Estimates, from a fitted model

For each compound: ML-estimated ε_0; ML-estimated melting point T_m [K]; ML-estimated rigidity [GPa]
orthorhombic LaO₆PTi (Pnma): 19.2 1723 55
Ag₆Ba₂NiO₆: 13.6 1254 24
Ba4SrIr3C3O14: 10.5 1520 28
Mg0.9Zn0.1P2O6: 5.6 1256 50
K2Sc2Mo7As2O23: 14.0 1348 43
BiLiMoO₈W: 29.7 1197 35
Cd₃NiS₄: 12.3 1317 20
Ba2TiSi2SnO10 (P-1): 13.1 1674 51